Machine-learning estimates, not calculations

P63/mmc Na3As(0001) on Fm-3m LiCl(100) | estimated r2SCAN+rVV10 | interface separation energy: 0.3 J m-2
PdCoO$_{2}$ (01$\bar{1}$2) grown on cadmium tin arsenide (101) | estimated r2SCAN+rVV10 (remark: this method failed a lab check: work of separation) | interface separation energy: 0.76 J m-2
dititanium carbide (111) grown on titanium disulfide (0001) | estimated r2SCAN+rVV10 (remark: this method failed a lab check: work of separation) | interface separation energy: 3.94 J m-2
cubic lanthanum (100) grown on potassium triselenide (010) | estimated r2SCAN+rVV10 (remark: this method failed a lab check: work of separation) | interface separation energy: 2.96 J m-2